Neural-network predictions for real and hypothetical materials (not calculations)

1. crystalline Mo3Mg on amorphous HfSiO4: ML-r²SCAN (remark: a learned potential made the glass; this method failed a lab check) effective work function (EWF) 4.07 eV
2. tetragonal BaSrScNbO6 (No. 86): ML-r²SCAN high-frequency dielectric constant ε∞ (r2SCAN) 4.66
3. Tb6Rh7Sn16 (Fm-3m), Sn migration by the interstitial mechanism, path: the easiest: ML-r2SCAN on a learned potential's paths barrier height for migration 0.90 eV
4. a-Ge–Sb–Se (22 at.% Ge, 27 at.% Sb and 51 at.% Se): ML-r2SCAN+rVV10 (remark: a learned potential made the glass) density ρ 5.04 g cm⁻³
5. ML MoS2/NbS2: ML-r2SCAN+rVV10 with HSE06 band edges (remark: this method failed a lab check) Schottky barrier to the conduction band 1.74 eV
6. orthorhombic Ni2AlO2(GaO3) (No. 55): ML-r2SCAN+U and HSE06 high-frequency dielectric constant 3.88
7. chalcopyrite silver aluminium telluride, Ag(i): ML-r2SCAN+rVV10 with HSE06 band edges (remark: further charges may be stable) (+/0) defect level above the top of the valence band 1.81 eV
8. β-Al0.25In0.25Ga1.5O3/β-Al0.5In0.5GaO3 interface (substrate: β-Ga2O3(−201)): an ML model of a dielectric-dependent hybrid+SOC (remark: this method failed a lab check) band offset VBM(β-Al0.25In0.25Ga1.5O3) − VBM(β-Al0.5In0.5GaO3) -0.29 eV
9. β-Ga2O3(100) with a NiSi2 overlayer: ML-r²SCAN interfacial energy per unit area (γ_int) 0.50 J/m2
10. cubic Hf6Sc23 (No. 225), (311) surface: ML-r²SCAN surface energy γ 1.48 J/m2
11. tetragonal La2CoPd4As3 (No. 115): ML-r²SCAN estimated Eg 0.00 eV
12. Eu4SbAs2 (I-42d): ML-r2SCAN+rVV10 Drude plasma frequency 0.91 eV